Estimates, from a fitted model

Columns: ML-estimated incompressibility [GPa]; ML-estimated melting point T_m [kelvins]; ML-estimated total thermal conductivity [W/(m K)]
CaBa(GeO₃)₂: 80 1629 2.3
Cu₃Pb₅Se₃Cl₆O₁₁: 37 905 1.0
K₁.₄₁Na₀.₅₉MgC₂O₆: 56 1029 2.1
BaScTeAuO6: 100 1544 1.9
CaSr₂Sc(PO₄)₃: 90 1669 2.0
Zr₂AlS: 120 1967 21
EuCo2H6: 69 945 4.5
BaBN₂: 71 1613 4.4
DyP₁₂Ru₄: 180 1716 6.5
PrSbS₄: 47 1233 1.2
K₃GaH₆: 15 690 1.8
Ru₃B: 310 1905 18
AlTi4S8: 90 1608 1.6
Nb₈W (#139): 180 2602 44
SN₆ (#53): 10 286 3.8
NbZr3Rh8: 210 2049 17